Machine-learning estimates, not calculations

| crystal | functional | remark | work of separation [J/m²] |
|---|---|---|---|
| CsBr(110) [Pm-3m] covered by BaPbO3(110) [Imma] | ML-estimated r2SCAN+rVV10 | - | 0.5 |
| Ca2GeO4(100) [Pnma] covered by WC(10-10) [P-6m2] | ML-estimated r2SCAN+rVV10 | this method failed a lab check: work of separation | 0.6 |
| Pb(111) bonded to rock salt-structured CaO(001) | ML-estimated r2SCAN+rVV10 | this method failed a lab check: a work of adhesion's change between two substrates | 0.5 |
| Pm-3m YPd3(100) on P-3m1 La2O2Se(01-11) | ML-estimated r2SCAN+rVV10 | this method failed a lab check: work of separation | 1.4 |
| Im-3m Li(100) on P42/mnm RuO2(110) | ML-estimated r2SCAN+rVV10 | - | 3.5 |
| SrTl(110) [Pm-3m] covered by Ru(0001) [P6_3/mmc] | ML-estimated r2SCAN+rVV10 | - | 2.6 |
| LaSF(001) [P4/nmm] covered by CoGa3(001) [P4_2/mnm] | ML-estimated r2SCAN+rVV10 | this method failed a lab check: work of separation | 1.1 |
| TbHg(111) [Pm-3m] covered by Ra(110) [Im-3m] | ML-estimated r2SCAN+rVV10 | - | 1.3 |